| Compound | Symmetry | Method | Mean electron effective mass [electron masses] |
|---|---|---|---|
| Al19CrO30 | P1 | ML-r²SCAN+U | 27 |
| CaAl2O(BO3)2 | R-3c | ML-r²SCAN | 0.6 |
| SrNi2Mo2O7 | Fmm2 | ML-r²SCAN+U | 4 |
| Mn2P6O17 | Cmm2 | ML-r²SCAN | 10 |
| BaMg3O4 | P21/m | ML-r²SCAN | 0.6 |
| Si2C5 | Pmmn | ML-r²SCAN | 0.4 |
| Ca4GeP4 | P-43n | ML-r²SCAN+rVV10 | 1.2 |
| H15C13N3O4 | Cc | ML-r²SCAN+rVV10 | 9 |
| CaAg2WS4 | Pca21 | ML-r²SCAN | 1.5 |
| Ba3WN4 | Pmn21 | ML-r²SCAN | 1.0 |
| K2PrSbS4 | C2 | ML-r²SCAN | 0.6 |
| LaYCoAlO6 | Pc | ML-r²SCAN | 1.9 |
| Ag2MgSnSe4 | P21 | ML-r²SCAN | 0.14 |
| NiGeO3 | Pmma | ML-r²SCAN+U | 0.4 |
| MgBe2Se3 | Imm2 | ML-r²SCAN+rVV10 | 0.4 |
| Rb14PuV7Cu2Br50 | R-3 | ML-r²SCAN+U+rVV10 | 6 |
| V3Cr3Sb2O16 | C2/m | ML-r²SCAN+U | 6 |
| CsLaGeS4 | P21/m | ML-r²SCAN+rVV10 | 1.2 |
| Cr5As7Au7Se8S7 | P21/c | ML-HSE | 0.6 |
| Na2Tl(CO3)(NbO4) | P21/m | ML-r²SCAN | 0.8 |
| RbCrSb2S7 | I-4m2 | ML-r²SCAN | 0.9 |
| C13H9ClN4OS | P-1 | ML-r²SCAN+rVV10 | 7 |
| Rb2YCrO6 | Aea2 | ML-r²SCAN | 12 |
| Li4PbNiO6 | C2 | ML-r²SCAN+U | 2.4 |
| Rb2Tl3InBr6 | R3 | ML-r²SCAN+rVV10 | 0.7 |
| ScCrTeO6 | P-31c | ML-r²SCAN+U | 1.7 |
| SrLaPrO4 | P-1 | ML-r²SCAN | 0.8 |
| Y3ScO4Br4 | Amm2 | ML-r²SCAN+rVV10 | 2.3 |
| ZrMnO3 | P-1 | ML-r²SCAN+U | 1.8 |
| Zr3Ti2Tl10Cu10S20 | P3 | ML-r²SCAN | 2.0 |
| ZnInGaTe2S2 | C2 | ML-r²SCAN | 0.22 |
| KSc(SO4)2 | P-3m1 | ML-r²SCAN | 1.5 |